Machine-learning estimates, not calculations

Calculations on the perovskite CaSnO3(010)/AgLaOS(001) interface with ML-predicted r2SCAN+rVV10 yield a work per unit area to separate the interface into two free surfaces of 1.59 J m⁻².
With ML-predicted r2SCAN+rVV10, we obtain for the LaBi(100)/TiS3(001) interface (remark: this method failed a lab check: work of separation) a work per unit area to separate the interface into two free surfaces of 0.77 J m⁻².
Calculations on the Ir(111)/Ta2O5(100) interface with ML-predicted r2SCAN+rVV10 (remark: this method failed a lab check: work of separation) yield a work per unit area to separate the interface into two free surfaces of 1.6 J m⁻².
Calculations on Fm-3m Pd(110) on F-43m AlP(111)A with ML-predicted r2SCAN+rVV10 (remark: this method failed a lab check: work of separation) yield a work per unit area to separate the interface into two free surfaces of 3.35 J m⁻².
With ML-predicted r2SCAN+rVV10, we obtain for the Nb(110)/VIr3(111) interface a work per unit area to separate the interface into two free surfaces of 5.42 J m⁻².
With ML-predicted r2SCAN+rVV10, we obtain for Immm Nb3B4(001) on Pm-3m HfRu(110) a work per unit area to separate the interface into two free surfaces of 4.63 J m⁻².
With ML-predicted r2SCAN+rVV10, we obtain for Fm-3m CdF2(111) on I41/amd ZrSiO4(100) a work per unit area to separate the interface into two free surfaces of 1.35 J m⁻².
Calculations on the ScSb(100)/TbAs(100) interface with ML-predicted r2SCAN+rVV10 yield a work per unit area to separate the interface into two free surfaces of 1.42 J m⁻².
With ML-predicted r2SCAN+rVV10, we obtain for the CuAl(001)/YMg(100) interface a work per unit area to separate the interface into two free surfaces of 3.11 J m⁻².
Calculations on the CuTe(001)/BaO2H2(001) interface with ML-predicted r2SCAN+rVV10 (remark: this method failed a lab check: work of separation) yield a work per unit area to separate the interface into two free surfaces of 0.3 J m⁻².
Calculations on the Ba2CaWO6(112)/LaYO3(100) interface with ML-predicted r2SCAN+rVV10 yield a work per unit area to separate the interface into two free surfaces of 2.29 J m⁻².
With ML-predicted r2SCAN+rVV10, we obtain for the SrMg2Bi2(10-11)/Zr3GeO8(101) interface a work per unit area to separate the interface into two free surfaces of 1.48 J m⁻².